Machine-learning estimates for possibly hypothetical materials (not simulated directly):

When F<sub>12</sub>PdTa<sub>2</sub> (P-1) is calculated with ML-r2SCAN+U+rVV10, the predicted rate of change of the minimum vertical gap with the natural logarithm of volume is 0.57 eV. When YTi2Si2B4 (I4/mcm) is calculated with ML-DFT (r2SCAN), the 12 component of the elastic stiffness tensor in Voigt notation is 97 GPa. When perovskite yttrium scandate is calculated with ML-r2SCAN+U and HSE06, the ε<sub>0</sub> − ε<sub>∞</sub> is 20.6. We ran ML-r2SCAN + SOC on ClFH<sub>7</sub>NO<sub>3</sub> (P2<sub>1</sub>/c) and found that its spin-orbit-induced spin splitting in the conduction band is 0.0 meV. When Ba<sub>2</sub>Mg<sub>2</sub>Nb<sub>2</sub>O<sub>13</sub>Se<sub>2</sub> (C2/c) (300 K) is calculated with ML-DFT (r2SCAN), the lattice thermal conductivity along the c axis is 1.61 W/(m K). We ran ML-DFT (r2SCAN) on CuMnRhIr (Pmmm) and found that its lateral contraction ratio ν is 0.309. We ran ML-DFT (r2SCAN) on Mg3CuPt2Ga3 (P-62m) and found that its volume-normalised absorption cross-section of a small spherical particle in water over 400–700 nm is 18.2 μm²/μm³. When AlAu<sub>5</sub>CoInZr<sub>6</sub> (P2<sub>1</sub>/m) is calculated with ML-DFT (r2SCAN), the crystallographic density D<sub>x</sub> is 10.6 g/cm³. When Sr3Al4Ge2 (P-62m) is calculated with ML-DFT (r2SCAN), the 12 component of the elastic stiffness tensor in Voigt notation is 35 GPa. When BaFeOS (P-1) is calculated with ML-DFT (r2SCAN), the T<sub>CW</sub> is -352 K. When AlBr<sub>6</sub>NaSn<sub>2</sub> (P1) is calculated with ML-r2SCAN+rVV10, the electron mass parallel to the c-axis is 1.03 m0. We ran ML-DFT (r2SCAN) on Mg<sub>3</sub>PdPt<sub>2</sub>Sc<sub>3</sub> (P-62m) and found that its product of resistivity and mean free path is 15.0 ×10⁻¹⁶ Ω m². When MgSnAu4 (C2/m) is calculated with ML-DFT (r2SCAN), the B is 104 GPa. We ran ML-DFT (r2SCAN) on Br<sub>2</sub>H<sub>16</sub>N<sub>8</sub>O<sub>32</sub>Sn (P-1) and found that its r2SCAN E<sub>g</sub> w/o SOC is 3.55 eV. We ran ML-r2SCAN+rVV10 on Al3SnSb4 (C2/m) and found that its R(550 nm) is 41.6 %. We ran ML-DFT (r2SCAN) on ScNiC (P63/mmc) and found that its imaginary dielectric function ε<sub>2</sub> (interband only) at 5 eV is 6.91.